Task: estimate the ML-r2SCAN+rVV10 result for Ba3GaSb10Au4 (No. 162).
Answer: plasma energy ħω_p 3.2 eV

Task: estimate the ML-r²SCAN result for SrMgIn11 (No. 12).
Answer: plasma energy ħω_p 5.7 eV